ML-DFT-r2SCAN predicts that the (101) surface of ScWGa (Pnma) has an adsorption energy of O by r2SCAN of -3.00 eV.